formula & space group & theory & remark & predicted band gap [eV] \\
\hline
Nd3 O7 Os1 & Cmcm & ML-HSE06 hybrid DFT & 4f levels left out & 2.39 \\
Ga6 O13 Sr2 Zn2 & I$\bar{4}$3m & ML-HSE06 hybrid DFT & - & 4.16 \\